Estimated by a model fitted to DFT

According to surrogate HSE06 hybrid DFT, Cl on Si's site next to vanadium (V, which isn't a vacancy) on C's site in 4H-SiC (P63mc) has a binding energy E$_{b}$ (isolated defects minus complex) for neutral pair from neutral constituents of 2.46 eV. At the surrogate HSE06 hybrid DFT level, the Sc$_{Al}$–Si$_{O}$ center in α-Al$_{2}$O$_{3}$ (R-3c) (remark: shallow levels aren't counted) shows a trap depth E$_{c}$ − E$_{t}$ (+4/+2) of 5.68 eV. At the ML-predicted HSE06 hybrid DFT level, the W$_{Hf}$–Hf$_{i}$ center in monoclinic HfO$_{2}$ shows a binding energy E$_{b}$ (isolated defects minus complex) for W$_{Hf}$[-3] + Hf$_{i}$[-1] ⇌ (W$_{Hf}$–Hf$_{i}$)[-4] of 2.23 eV. At the ML-HSE06 hybrid DFT level, the Be$_{i}$–Cl$_{i}$ center in β-Ga$_{2}$O$_{3}$ (C2/m) shows a binding energy E$_{b}$ (isolated defects minus complex) for Be$_{i}$[+2] + Cl$_{i}$[-1] ⇌ (Be$_{i}$–Cl$_{i}$)[+1] of 1.48 eV. According to ML-estimated HSE06 hybrid DFT, the Sc$_{Zr}$–V$_{Zr}$ center in baddeleyite (ZrO$_{2}$) has a binding energy E$_{b}$ (isolated defects minus complex) for Sc$_{Zr}$[-1] + V$_{Zr}$[-1] ⇌ (Sc$_{Zr}$–V$_{Zr}$)[-2] of 0.04 eV.